Machine-learning estimates, not calculations

ML-estimated HSE06 run on zinc-blende ZnSe, Sn_Zn with a neighbouring V_Zn, q = -2 finished: migration barrier = 1.6 eV
ML-estimated r2SCAN run on MgO, +2 state of the Se_O-V_O pair, rock-salt finished: kinetic barrier to long-range diffusion = 2.76 eV
estimated r2SCAN run on InP (space group F-43m), Mo atom at an interstitial site in the +1 charge state, zinc-blende finished: activation energy for migration = 1 eV
estimated r²SCAN run on bulk 2H-WS2, vanadium interstitial migration, charge state +2 finished: migration barrier = 1.5 eV
ML-predicted HSE06 run on Al2O3 (space group C2/m), migration of interstitial Se, θ-phase, charge +2 finished: migration energy = 0.63 eV
estimated HSE06 run on SiC (space group P63mc), migration of interstitial Cu, 4H, charge +2 finished: migration barrier = 1.72 eV
ML-estimated r2SCAN run on monoclinic HfO2, In_Hf bound to a nearest-neighbour Hf vacancy with charge -5 finished: energy barrier for diffusion (excluding formation) = 2.47 eV
estimated r2SCAN run on In2O3 (space group Ia-3), Pd on interstitial sites carrying total charge +4, bixbyite finished: hopping barrier for long-range diffusion = 1.79 eV
surrogate HSE06 run on AlAs (space group F-43m), N atom at an interstitial site carrying total charge +1, zinc-blende finished: kinetic barrier to long-range diffusion = 1.63 eV
surrogate r2SCAN run on ZrO2 (space group P21/c), diffusing Co interstitials [0], monoclinic finished: long-range migration barrier = 2.09 eV
ML-predicted r2SCAN run on C, interstitial Mo atoms carrying total charge +2, diamond-cubic finished: hopping barrier for long-range diffusion = 3.54 eV
surrogate r2SCAN run on Ir, Ir-site Sr with an adjacent Ir vacancy, fcc finished: rate-limiting migration barrier = 2.69 eV
ML-predicted r2SCAN run on GaAs (space group F-43m), migration of interstitial W, zinc-blende, charge +1 finished: migration barrier = 1.11 eV
ML-estimated HSE06 run on La2O3, Pd(i) with charge +2, hexagonal finished: long-range migration barrier = 1.51 eV
estimated HSE06 run on β-Ga2O3, +3 state of interstitially diffusing Ni finished: migration barrier = 0.59 eV
ML-estimated r2SCAN run on CaF2, +2 state of diffusing Pt interstitials, fluorite-type finished: activation energy for migration = 2 eV